Rough figures, taken from calculations and perturbed at random

| Formula | Space group | Case | Method | Remark | Result |
|---|---|---|---|---|---|
| HfO2 | Pca21 | first-neighbour pair formed by substitutional Y on the Hf site and Ti on the Hf sublattice | approximate HSE06 | - | neutral binding energy -0.4 eV |
| wurtzite GaN | - | nearest-neighbor pair of a Sn atom occupying a Ga site and Ca at a Ga site | approximate HSE06 | - | transition level below conduction band (+1/0) 2.42 eV |
| 4H-SiC | - | C on Si's site next to S on C's site | approximate HSE06 | C_Si–S_C(+2) can rearrange into a lower defect; C_Si–S_C can rearrange into a lower defect | defect-pair binding energy for C_Si(0) + S_C(+2) → C_Si–S_C(+2) 0.26 eV |
| α-Al2O3 | R-3c | complex of Y at a site normally held by Al and the V_O defect at nearest-neighbour separation | approximate HSE06 | - | energy released by the reaction Y_Al(0) + v_O(0) → Y_Al–v_O(0) 1.1 eV |
| HfZrO4 | Pc | nearest-neighbour pair of a single Si atom replacing Hf and the Al-on-Hf substitution, an ordered alloy | approximate HSE06 | the host may rearrange around Al_Hf–Si_Hf(+1); the host may rearrange around Al_Hf–Si_Hf(+2) | +2/+1 level relative to the VBM 0.69 eV |
| Si | Fd-3m | 0 state of Ni atom at an interstitial site, diamond-cubic | approximate HSE06 | - | long-range migration barrier (in all three dimensions) 0.24 eV |
| In2O3 | Ia-3 | Pt atom at an interstitial site [+2], bixbyite | approximate r2SCAN | r2SCAN's barrier changed by +0.32 eV from the smaller supercell to the larger, so it may not be converged in the cell's size | migration enthalpy (in all three dimensions) 1.37 eV |
| wurtzite AlN | P63mc | substitutional Be on the Al site adjacent to substitutional Zr on the Al site | approximate HSE06 | - | binding energy of the pair in charge state 0 0.85 eV |
| β-Ga2O3 | - | one O atom in an interstitial position directly beside Ge occupying one Ga site | approximate HSE06 | - | position of the +1/-1 level above the VBM 2.92 eV |
| bixbyite Sc2O3 | - | empty O lattice site as a nearest neighbour of Si substituting for Sc | approximate HSE06 | - | binding energy associated with Si_Sc(+1) + v_O(+1) → Si_Sc–v_O(+2) 0.05 eV |